Estimated by a model fitted to DFT

ML-r2SCAN+rVV10 gives a P6̄m2 GaSe (0001)/C2/c MgGeO₃ (111̄) stack a W_sep of 0.4 J m⁻². ML-r2SCAN+rVV10 gives a Pm3̄m MgAg (111)/P6/mmm LaZn₅ (0001) stack a W_sep of 2.3 J m⁻². ML-r2SCAN+rVV10 gives a P2₁/c Ca₃WO₆ (010)/Pna2₁ BiInO₃ (100) stack a W_sep of 2.1 J m⁻². ML-r2SCAN+rVV10 predicts that the Pb (001)/YB₆ (111) (calcium hexaboride structure) interface (remark: this method has passed no lab check, and failed one on pairs that react) has a W_sep of 0.7 J m⁻². ML-r2SCAN+rVV10 predicts that the Be (0001)/LaScO₃ (001) (orthorhombic perovskite structure) interface (remark: this method failed a lab check: a work of adhesion's change between two substrates) has a W_sep of 1.3 J m⁻². ML-r2SCAN+rVV10 gives a R32 Ni₃S₂ (011̄2)/I4̄2d CuGaSe₂ (103) stack (remark: this method failed a lab check: work of separation) a W_sep of 1.6 J m⁻². ML-r2SCAN+rVV10 gives a Fm3̄m YSe (100)/P4₂/mnm MnO₂ (100) stack (remark: this method failed a lab check: work of separation) a W_sep of 2.9 J m⁻². ML-r2SCAN+rVV10 gives a F4̄3m InSb (111)A/R3̄m KLaTe₂ (0001) stack a W_sep of 0.4 J m⁻². ML-r2SCAN+rVV10 gives an I4/mmm WSi₂ (110)/P4/nmm LaOF (101) stack (remark: this method failed a lab check: work of separation) a W_sep of 1.2 J m⁻². ML-r2SCAN+rVV10 predicts that a Pnma Ca₂Ge (100)/P6₃mc AlN (101̄0) stack has a W_sep of 1.7 J m⁻². ML-r2SCAN+rVV10 predicts that a P6₃/mmc GaS (0001)/Pmn2₁ Cu₂ZnSiS₄ (010) stack has a W_sep of 0.3 J m⁻². ML-r2SCAN+rVV10 gives Al(111) on In2O3(01−12) (corundum structure) (remark: this method failed a lab check: a work of adhesion's change between two substrates) a W_sep of 2.1 J m⁻². ML-r2SCAN+rVV10 gives a Cmcm BaPd (010)/P4̄m2 HgCdTe₂ (001) [zincblende (100)] stack (remark: this method failed a lab check: work of separation) a W_sep of 1.5 J m⁻². ML-r2SCAN+rVV10 gives Cmcm CaAg(001) on R3c BiFeO3(11-20) (remark: this method failed a lab check: work of separation) a W_sep of 2.3 J m⁻². ML-r2SCAN+rVV10 gives a Pm3̄m NbIr₃ (100)/P4/nmm CaHI (001) stack (remark: this method failed a lab check: work of separation) a W_sep of 0.8 J m⁻². ML-r2SCAN+rVV10 predicts that a F4̄3m GaP (111)A/I4/m Ga₂Te₅ (100) stack has a W_sep of 1 J m⁻².